# A fitted model's guesses for possibly hypothetical materials

| crystal | symmetry | system | method | remark | result |
|---|---|---|---|---|---|
| Sc | Im-3m | dilute Ag solute | ML-r2SCAN | - | heat of solution with respect to the pure elemental solute -0.27 eV |
| WP2/GaAs(100) | - | - | ML-r2SCAN with HSE06 band edges | this method failed a lab check | n-type SBH 0.69 eV |
| Cu5Cs3O4 | P-1 | - | ML-r2SCAN | - | shear modulus 6.2 GPa |
| In0.125Al0.875P/Al0.6875Ga0.3125P on GaAs0.625P0.375(110) | - | - | ML-HSE06+SOC | this method failed a lab check | valence band offset of In0.125Al0.875P with respect to Al0.6875Ga0.3125P -0.14 eV |
| HgAg2GeS4 | I-42m | - | ML-r2SCAN | - | electronic dielectric permittivity εel (r2SCAN meta-GGA) 7.85 |
| cubic LuMg(111) on top of hexagonal InN(0001)A | - | - | ML-r2SCAN+rVV10 with HSE06 band edges | this method failed a lab check | n-type SBH -0.81 eV |
| AlAmBa3O5F2 | P1 | - | ML-r2SCAN | - | effective mass of holes 20.0 m_0 |
| MoSm6O12 | R-3 | - | an ML model of an optimally tuned hybrid with spin-orbit coupling | 4f levels left out | estimated band gap 4.05 eV |
| Mn2LaPN | Cmcm | - | ML-r2SCAN | - | formation energy -1.08 eV/atom |
| Zr5Si3/In2AsP(110) | - | - | ML-r2SCAN | - | interface energy per unit area 0.00 J m⁻² |
| single-layer BiOBr on a 1T-TaS2 electrode | - | - | ML-r2SCAN+rVV10 with HSE06 band edges | this method failed a lab check | n-type SBH 0.42 eV |
| Sr2ZnSb2 | Cmc21 | - | ML-HSE06 | - | estimated band gap 0.73 eV |
| GeZr2N4 | P-3m1 | - | ML-r2SCAN | - | formation energy -1.13 eV/atom |
| Au2Rh6Ga4La | Pm | - | ML-r2SCAN | - | formation energy -0.60 eV/atom |
| Sr(001) on NaCl(001) (rock salt structure) | - | - | ML-r2SCAN+rVV10 | this method failed a lab check | ideal work of separation 0.22 J m⁻² |
| junction between InAs and MgSe1−xTex (x = 0.125), strained to InP (001) | - | - | ML-HSE06+SOC | this method failed a lab check | valence band offset of InAs with respect to MgSe0.875Te0.125 1.45 eV |